orthorhombic InAlSnO5 in Pbam, orthorhombic; ML-r2SCAN+rVV10; E_coh 5.34 eV atom⁻¹
tetragonal NbMo2Si6 in I4/mmm, tetragonal; ML-r2SCAN; E_coh 5.53 eV atom⁻¹
cubic Pb2Tm2O7 in Fd-3m, cubic; ML-r2SCAN; E_coh 5.42 eV atom⁻¹
monoclinic Rb4Cu3Te12AsW3Au2 in P2, monoclinic; ML-r2SCAN+rVV10; E_coh 3.66 eV atom⁻¹
rhombohedral Th2Mg8CdTe8S5 in R32, rhombohedral; ML-r2SCAN+rVV10; E_coh 3.97 eV atom⁻¹
BiGe7 in P-43m; ML-r2SCAN; E_coh 3.47 eV atom⁻¹
tetragonal HfRh2Al in P4/mmm, tetragonal; ML-r2SCAN; E_coh 6.27 eV atom⁻¹
orthorhombic YAuAs2 in Pnma, orthorhombic; ML-r2SCAN; E_coh 4.17 eV atom⁻¹
HfMnW4 in F-43m; ML-r2SCAN; E_coh 6.94 eV atom⁻¹
triclinic C26H26N8 in P-1, triclinic; ML-r2SCAN+rVV10; E_coh 5.00 eV atom⁻¹
AlZn2BP4N10 in P-1; ML-r2SCAN; E_coh 4.83 eV atom⁻¹
rhombohedral La3Ga18Ni16Sn3Pt2 in R3m, rhombohedral; ML-r2SCAN; E_coh 4.25 eV atom⁻¹
monoclinic CaLu2TiO6 in C2/c, monoclinic; ML-r2SCAN; E_coh 6.81 eV atom⁻¹
cubic Sc12Ag6Ga in Im-3, cubic; ML-r2SCAN; E_coh 3.82 eV atom⁻¹
monoclinic KCd2(SeO3)2(OH) in P2_1/c, monoclinic; ML-r2SCAN; E_coh 3.59 eV atom⁻¹
TaGa2AgSn3N8 in C2/c; ML-r2SCAN; E_coh 4.57 eV atom⁻¹
rhombohedral CaCu(BO3)2 in R-3, rhombohedral; ML-r2SCAN; E_coh 5.65 eV atom⁻¹
InCrSnCl6 in P1; ML-r2SCAN+rVV10; E_coh 3.25 eV atom⁻¹
Sr2RuIrO6 in P21/c; ML-r2SCAN; E_coh 5.32 eV atom⁻¹
K10Be2Zn3P10 in R32; ML-r2SCAN+rVV10; E_coh 2.83 eV atom⁻¹
trigonal Ta3Fe7BePt in P3m1, trigonal; ML-r2SCAN; E_coh 5.68 eV atom⁻¹
monoclinic PuSn8Au6 in P2/m, monoclinic; ML-r2SCAN; E_coh 3.53 eV atom⁻¹
tetragonal V5YAl2 in P-4m2, tetragonal; ML-r2SCAN; E_coh 4.50 eV atom⁻¹
orthorhombic LiZnCuSnO4 in Pbcn, orthorhombic; ML-r2SCAN+rVV10; E_coh 4.43 eV atom⁻¹